A fitted model's guesses for materials that may not exist.

Calculations on HfPt₃Au₂ (space group Cmmm, No. 65) with ML-DFT (r2SCAN) yield an estimated band gap of 0.0 eV.

Calculations on SiBiSb₂P (space group P4/nmm, No. 129) with ML-r2SCAN+rVV10 yield an estimated band gap of 0.0 eV.

Calculations on PdPt3Bi4 (space group P-3m1) with ML-DFT (r2SCAN) yield an estimated band gap of 0.0 eV.

With ML-r2SCAN+rVV10, we obtain for Ba4Ge4Bi4Se21 (space group Pnnm) an estimated band gap of 1.2 eV.